Predictions of a model fitted to DFT

We ran ML-r2SCAN meta-GGA on a (100) slab of orthorhombic GdCoO₃ and found that its DFT-r2SCAN adsorption energy of atomic hydrogen is -1.59 eV. When the (110) surface of Pt2AlSi (Fm-3m) is calculated with ML-BEEF-vdW, on RPBE's structures, the adsorption energy ΔE_O calculated with the BEEF-vdW functional is -0.53 eV. We ran an ML model of the study of adsorption in HSE06 (starting from r2SCAN's structures) on a (001) slab of Zn₂PdIn₅ (Cmcm) and found that its HSE06 ΔE_ads(S) is -0.48 eV. When a (110) slab of LaZnCu (P4/nmm) is calculated with an ML model of the study of adsorption in HSE06+D4 (starting from r2SCAN's structures), the energy of adsorption of nitrogen from D4-corrected HSE06 is -1.80 eV. We ran ML-r2SCAN meta-GGA on a (201) slab of LaNb₄S₈ (P4̄) and found that its DFT-r2SCAN adsorption energy of atomic hydrogen is -0.30 eV. We ran ML-r2SCAN meta-GGA on a (011) slab of Ce₃Pt₅Si (Imma) and found that its DFT-r2SCAN adsorption energy of atomic hydrogen is -0.57 eV. When a (001) slab of Bi₂ZrS₅ (Pnma) is calculated with an ML model of the study of adsorption in HSE06+D4 (starting from r2SCAN's structures), the ΔE_ads(CO) at the HSE06-D4 level is -0.28 eV. We ran ML-RPBE on a (101̄1) slab of Th₃Ge₉N₄ (R3̄m) and found that its *OH adsorption energy ΔE from RPBE is -1.04 eV.